{"compound": "body-centered cubic tantalum metal", "system": "Ni as a dilute alloying solute", "method": "ML-r2SCAN meta-GGA", "solution energy E_sol (elemental solute reference) [eV]": 0.19}
{"compound": "bcc chromium metal", "system": "Si as a dilute alloying solute", "method": "ML-r2SCAN meta-GGA", "solution energy E_sol (elemental solute reference) [eV]": -0.51}
{"compound": "Mo (molybdenum)", "system": "In as a dilute alloying solute", "method": "ML-r2SCAN meta-GGA", "solution energy E_sol (elemental solute reference) [eV]": 0.84}
{"compound": "Sb (antimony)", "space_group": "R-3m", "system": "Sr as a dilute alloying solute", "method": "ML-r²SCAN+rVV10", "solution energy E_sol (elemental solute reference) [eV]": -1.16}
{"compound": "Bi (bismuth)", "space_group": "R-3m", "system": "Ni as a dilute alloying solute", "method": "ML-r²SCAN+rVV10", "solution energy E_sol (elemental solute reference) [eV]": 1.80}
{"compound": "Ru (ruthenium metal)", "space_group": "P63/mmc", "system": "Ga as a dilute alloying solute", "method": "ML-r2SCAN meta-GGA", "solution energy E_sol (elemental solute reference) [eV]": -0.06}